Estimates for ideal, clean interfaces

W<sub>2</sub>C(101)/K(110) interface by ML-r2SCAN+rVV10 (remark: this method has passed no lab check, and failed one on pairs that react) -> work of separation 1.04 J/m²
trirutile MgSb<sub>2</sub>O<sub>6</sub>(001)/cubic KBr(100) by ML-r2SCAN+rVV10 -> work of separation 0.86 J/m²